Estimated by a model fitted to DFT

| Compound | Functional | Remark | Work of interfacial separation [J/m2] |
|---|---|---|---|
| face-centered cubic platinum (111)/face-centered cubic thorium (111) stack | ML-estimated r2SCAN+rVV10 | - | 5 |
| tetragonal dimolybdenum nitride (101)/tetragonal zirconium dihydride (101) stack | ML-estimated r2SCAN+rVV10 | - | 3.1 |
| P63mc MoN(10-10) on Pm-3m ZrRh3(110) | ML-estimated r2SCAN+rVV10 | - | 3.9 |
| Pm-3m HoHg(111) on P63mc PbI2(0001) [4H polytype] | ML-estimated r2SCAN+rVV10 | this method failed a lab check: work of separation | 1.4 |
| tetragonal silver gallium selenide (101)/half-Heusler niobium iron antimonide (110) stack | ML-estimated r2SCAN+rVV10 | - | 1.7 |
| rhombohedral RbTmO2 (0001)/loellingite iron diarsenide (001) stack | ML-estimated r2SCAN+rVV10 | - | 0.4 |
| C49 hafnium digermanide (010)/anti-ThCr2Si2-type La2BiO2 (103) stack | ML-estimated r2SCAN+rVV10 | - | 1.5 |
| orthorhombic zirconium digermanide (010)/orthorhombic perovskite yttrium scandate (100) stack | ML-estimated r2SCAN+rVV10 | this method failed a lab check: work of separation | 1.4 |
| P63/mmc Co(10-11) on Fm-3m TiN(100) | ML-estimated r2SCAN+rVV10 | - | 2.5 |
| hexagonal carbon (0001)/orthorhombic titanium digermanide (111) stack | ML-estimated r2SCAN+rVV10 | - | 0.4 |
| cubic iridium (110)/cubic praseodymium dihydride (110) stack | ML-estimated r2SCAN+rVV10 | - | 4.1 |
| cubic strontium selenide (100)/chalcopyrite-type CuPN2 (101) stack | ML-estimated r2SCAN+rVV10 | - | 1.6 |